Q: What does ML-r2SCAN+rVV10 give for 86.5HfO2-8.1Lu2O3-5.4TiO2 glass (mol%) (remark: a learned potential made the glass)?
A: The Young's modulus of elasticity is 143 GPa.

Task: estimate the ML-HSE06 + SOC result for In0.3125Al0.5Ga0.1875As/In0.5625Al0.4375As on InP(001) (remark: this method failed a lab check).
Answer: valence band discontinuity ΔE_v (positive if higher in the first layer) 0.02 eV

Task: estimate the ML-r2SCAN+rVV10 with HSE06 band edges result for P on S's site in PtS2 (space group R-3m) (remark: further charges may be stable).
Answer: (−/0) level relative to the valence band maximum 0.94 eV

Q: What does ML-DFT-r2SCAN give for the interface between crystalline Cr3Ta and amorphous ZrO2, with 4.5 O/nm² at the interface (remark: a learned potential made the glass)?
A: The unrelaxed interfacial separation energy per unit area is 3.29 J/m^2.